{"compound": "Ca1 Co1 F4", "space_group": "No. 9", "method": "ML-PBEsol+U", "largest longitudinal g [mV m/N]": 86}
{"compound": "Cs1 Fr4 K3 O4", "space_group": "No. 12", "system": "300 K", "method": "ML-DFT (r2SCAN)", "median lifetime (heat carriers) [ps]": 3.99}